Estimates, from a fitted model

For each compound: ML-estimated highest phonon frequency [cm⁻¹]; ML-estimated volume modulus [GPa]
CrNaO4Tl | 849 43.2
CeV4S8 | 416 91
Ca2I3 | 183 17.5
InMoO7V | 1013 38.2
AuN2 | 1560 44.4
CPt3Ta3 | 514 298
As2CaNiO5 | 830 61
Ge3NaO9Ta | 993 69